compound  symmetry  functional  wavelength (dip in reflectance) [nm]
SrNiPdAs2  I-4m2  ML-DFT (r2SCAN)  491
YHf2  P63/mmc  ML-DFT (r2SCAN)  700
Ac4Cd3In5  P3m1  ML-DFT (r2SCAN)  514
Hf3Co2Ir  P4/mmm  ML-DFT (r2SCAN)  573